Rough figures, taken from calculations and perturbed at random.

[approximate r²SCAN] The most negative segregation energy for tungsten containing dissolved strontium at 850 kelvin is about -3.3 eV.
Our approximate r2SCAN+rVV10 estimate of the work per unit area to rigidly separate the interface for ZrSe3 monolayer contacted by Mg(0001) (remark: the sheet didn't stay whole) is 1.21 J/m².
Within the approximate PBE0 approximation, the (2+/+) double donor level above the valence band for N on O's site next to N on O's site in HfZrO4 (Pc, an ordered alloy) takes the value about 2.57 eV.
Checked the approximate r²SCAN upper bound on the migration barrier in the (1 0 0) plane for N interstitial migration in F3Y (Pnma, no. 62, orthorhombic, charge state -3) (remark: r2SCAN's barrier changed by +0.31 eV from the smaller supercell to the larger, so it may not be converged in the cell's size) and got about 2.1 eV.
For the ΔE (substituting for Ge in Ge atomic layer 2, relative to the main interface site) of Sn in place of Ge at the interface of GaAs on Ge(001) (1.55×10¹⁴ per cm²), approximate r²SCAN yields 0.27 eV.
Approximate HSE06 with spin–orbit coupling | a Ga0.875In0.125N/GaN heterostructure, strained to In0.125Ga0.875N (0001) (remark: this method failed a lab check: barrier for holes) | valence band step from GaN to In0.125Ga0.875N | about 0.3 eV
In the case of aluminum containing dissolved silver at 450 kelvin, the most negative segregation energy from approximate r²SCAN is -0.19 eV.
Approximate r²SCAN | the Be-for-Al or Be-for-Ga substitution at the heterointerface of AlAs on (001)-oriented GaAs (1.56×10¹⁴ cm⁻²) | partition energy in AlAs relative to GaAs | about 0.42 eV
